CsPd₃Te₈ [C2/m, monoclinic]; ML-r2SCAN+rVV10; plasmonic quality −ε1/ε2 at 633 nm 0.52
BiRhHo [F4̄3m, cubic]; ML-DFT (r2SCAN); Debye temperature 216 K
BaCuPO₄Cl [Cm, monoclinic]; ML-DFT (r2SCAN); vibrational free energy (1000 K) -247 meV/atom
BaSrTaN3 [C2/c]; ML-DFT (r2SCAN); distance to the next valence band 0.024 eV